Estimates from a network trained on simulations for materials that may not exist (not calculations):

When SiGe(110) contacted by MoP is calculated with ML-r²SCAN with HSE06 band edges (remark: this method failed a lab check), the n-type barrier height is 0.62 eV.
We ran ML-r²SCAN with HSE06 band edges on InP(001) contacted by HfW₂ (remark: this method failed a lab check) and found that its n-type barrier height is 0.31 eV.
We ran ML-r²SCAN with HSE06 band edges on Si(111) contacted by ScPd, with Se segregated at the interface (remark: this method failed a lab check) and found that its n-type barrier height is 0.30 eV.
We ran ML-r²SCAN with HSE06 band edges on AlN(0001̄) contacted by La₅Si₃ (remark: this method failed a lab check) and found that its n-type barrier height is 2.76 eV.
When Ge(111) contacted by GdSi is calculated with ML-r²SCAN with HSE06 band edges (remark: this method failed a lab check; 4f levels left out), the n-type barrier height is 0.43 eV.
When diamond(110) contacted by VRh is calculated with ML-r²SCAN with HSE06 band edges (remark: this method failed a lab check), the n-type barrier height is 4.22 eV.
When CdS(0001) contacted by Fe₃Si is calculated with ML-r²SCAN with HSE06 band edges (remark: this method failed a lab check), the n-type barrier height is 0.07 eV.
When ZnO(101̄0) contacted by YSe is calculated with ML-r²SCAN with HSE06 band edges (remark: this method failed a lab check), the n-type barrier height is -0.07 eV.
When AlGaN₂(0001̄) contacted by RuSb is calculated with ML-r²SCAN with HSE06 band edges (remark: this method failed a lab check), the n-type barrier height is 2.60 eV.
When β-Ga₂O₃(100) contacted by Ni₃Sb is calculated with ML-r²SCAN with HSE06 band edges (remark: this method failed a lab check), the n-type barrier height is 0.55 eV.
We ran ML-r²SCAN with HSE06 band edges on NiSb on ZnO(000-1) (remark: this method failed a lab check) and found that its n-type barrier height is 0.39 eV.
When AlN(0001) contacted by Pd₂Ge is calculated with ML-r²SCAN with HSE06 band edges (remark: this method failed a lab check), the n-type barrier height is 2.58 eV.
We ran ML-r²SCAN with HSE06 band edges on 4H-SiC(0001̄) contacted by ZrPd₃ (remark: this method failed a lab check) and found that its n-type barrier height is 1.22 eV.
When 6H-SiC(0001) contacted by ZrNi is calculated with ML-r²SCAN with HSE06 band edges (remark: this method failed a lab check), the n-type barrier height is 0.88 eV.
We ran ML-r²SCAN with HSE06 band edges on c-BN(001) contacted by ScIn₃ (remark: this method failed a lab check) and found that its n-type barrier height is 2.99 eV.
We ran ML-r²SCAN with HSE06 band edges on InAlAs₂(001) contacted by FeGe (remark: this method failed a lab check) and found that its n-type barrier height is 0.55 eV.
When Si(110) contacted by Ta₅As₄, with Al segregated at the interface is calculated with ML-r²SCAN with HSE06 band edges (remark: this method failed a lab check), the n-type barrier height is 0.51 eV.
When Si(001) contacted by ZrBi is calculated with ML-r²SCAN with HSE06 band edges (remark: this method failed a lab check), the n-type barrier height is 0.24 eV.
When Zr2Si on 4H-SiC(000-1) is calculated with ML-r²SCAN with HSE06 band edges (remark: this method failed a lab check), the n-type barrier height is 1.38 eV.
When AlGaSb₂(001) contacted by YPt₃ is calculated with ML-r²SCAN with HSE06 band edges (remark: this method failed a lab check), the n-type barrier height is 0.46 eV.
We ran ML-r²SCAN with HSE06 band edges on c-BN(001) contacted by ErAu (remark: this method failed a lab check; 4f levels left out) and found that its n-type barrier height is 3.26 eV.
We ran ML-r²SCAN with HSE06 band edges on GaN(0001̄) contacted by Ti₃Pd₅ (remark: this method failed a lab check) and found that its n-type barrier height is 0.92 eV.
We ran ML-r²SCAN with HSE06 band edges on Tl on GaN(000-1) (remark: this method failed a lab check) and found that its n-type barrier height is 2.28 eV.
When 6H-SiC(0001̄) contacted by PtGe₂ is calculated with ML-r²SCAN with HSE06 band edges (remark: this method failed a lab check), the n-type barrier height is 1.13 eV.